Neural-network predictions for materials that may not exist (not first-principles results):

ML-r²SCAN+U run on monoclinic CaMn6O12 in C2/m finished: modulus of rigidity = 54 GPa
ML-r²SCAN+rVV10 with HSE06 band edges run on cubic GaSb(110)/tetragonal BaTe3(100) interface finished: valence band lineup (GaSb measured from BaTe3) = 0.9 eV
ML-HSE06 run on C26H38Ge2N4 in P-1, (1-11) surface, from the bulk band edges finished: valence band maximum below the vacuum level = 5.3 eV
ML-r2SCAN run on rhombohedral Cu2F4Ti3 in R-3m finished: E_form = -2.1 eV/atom
ML-r²SCAN+rVV10 run on rock-salt LiF(100)/tetragonal HfO2(100) interface, fit 2 (remark: this method failed a lab check) finished: work of separation = 0.9 J m⁻²
ML-r2SCAN run on hexagonal H9MnRa in P6_3/mmc finished: electron effective mass = 1.3 m_0
ML-HSE06 run on monoclinic Cu3InS4Ti in P2_1/m, Cl substitutional on S (remark: further charges may be stable) finished: charge-state transition level (0/−) referenced to the VBM = 1.9 eV
ML-HSE06 + SOC run on interface of ZnSTe (Te content 43.75%) with In0.625Al0.375As0.75Sb0.25, pseudomorphic on InAs(001) (remark: this method failed a lab check) finished: conduction band lineup (In0.625Al0.375As0.75Sb0.25 measured from ZnS0.5625Te0.4375) = -0.4 eV
ML-HSE06 run on hexagonal MoOSe in P6_3mc, O vacancy defect (remark: further charges may be stable) finished: charge-state transition level (0/−) referenced to the VBM = 1.1 eV
ML-r²SCAN with HSE06 band edges run on cubic zinc gallium oxide in Fd-3m, Cl substitutional on O (remark: further charges may be stable) finished: charge-state transition level (+/0) referenced to the VBM = 4.4 eV
ML-r2SCAN run on orthorhombic AcO6PaTh in Imm2 finished: r2SCAN-calculated ε_inf = 4.7
ML-r²SCAN+rVV10 run on amorphous Zn0.83Zr0.13Al0.04O0.46N0.46 (remark: a learned potential made the glass) finished: mass density ρ_m = 5.4 g/cc
ML-r²SCAN, quasi-harmonic to first order run on monoclinic Bi2O9Sr4 in Pc finished: r²SCAN orientation-averaged coefficient of linear thermal expansion at room temperature = 10 ×10⁻⁶ K⁻¹
ML-r²SCAN+rVV10, from the Fermi surface run on tetragonal Ge4Os4Tb in P4_2/n finished: average plasma frequency = 2.0 eV
ML-r2SCAN run on orthorhombic AgBa in Pnma finished: room-temperature resistivity = 53 μΩ-cm
ML-r2SCAN run on monoclinic C7Cr9Rh2Y6(011) surface in P2_1/c finished: DFT-r2SCAN adsorption energy of atomic fluorine = -2.9 eV
ML-r²SCAN with hybrid band edges run on InGaAs2 covered by amorphous BTbO3 (remark: a learned potential made the glass; this method failed a lab check; 4f levels left out) finished: conduction-band offset ΔE_c (barrier for electrons) = 3.6 eV
ML-HSE06 run on monoclinic GaN2Na in P2_1/m finished: predicted E_gap = 2.5 eV
ML-r²SCAN+rVV10 with HSE06 band edges run on Fm-3m LiF(100) on P4/nmm BiOBr(001) finished: valence band lineup (LiF measured from BiOBr) = -1.5 eV
ML-r²SCAN+U+rVV10 run on cubic Br6KMoRb2 in Fm-3m finished: electron effective mass = 1.0 m_0
ML-r2SCAN run on monoclinic IrNaO6Zn2(100) surface in P2_1/c, from the bulk band edges finished: valence band maximum below the vacuum level = 5.5 eV
ML-r2SCAN run on monoclinic Ba6Cr2Pa3S18Sc in P2_1/c finished: hole eff. mass = 4 m_0
ML-r2SCAN run on orthorhombic BaGa2Pt2 in Cmcm, neutral Ga vacancy defect, Ga-rich finished: E_f = 2.0 eV
ML-r²SCAN+rVV10 run on amorphous Sb31Te34Se35 (remark: a learned potential made the glass) finished: mass density ρ_m = 5.5 g/cc
ML-r2SCAN run on tetragonal GeO4Ti in I4_1/a, Ge–Ti antisite pair, charge: 0 finished: energy cost of swapping two nearby atoms = 0.3 eV
ML-r²SCAN+rVV10 run on Pm-3m Sc3InN(100) on I-42d ZnSiAs2(101) (remark: this method failed a lab check) finished: work of separation = 1.9 J m⁻²
ML-r²SCAN+rVV10 run on Cmcm MgTi2O5(110) on I4/mmm Hg2SnS4(001) (remark: this method failed a lab check) finished: work of separation = 0.5 J m⁻²
ML-r²SCAN+rVV10 run on P42/nmc HgI2(001) on I-42d CdGeAs2(110) (remark: this method failed a lab check) finished: work of separation = 0.2 J m⁻²
ML-r²SCAN+U run on PtTi2O6 in P-31m finished: modulus of rigidity = 115 GPa
ML-r2SCAN run on Sc2Ni4P3 in P-62m, Sc and Ni on each other's sites, charge: 0 finished: energy cost of swapping two nearby atoms = 2.7 eV
ML-r²SCAN+rVV10 run on trigonal AsRbTe2Y2(10-10) surface in P-3m1 finished: surface energy = 0.7 J m⁻²
ML-r²SCAN with HSE06 band edges run on As4ON6 in Pnnm, N on O's site (remark: further charges may be stable) finished: charge-state transition level (0/−) referenced to the VBM = 1.3 eV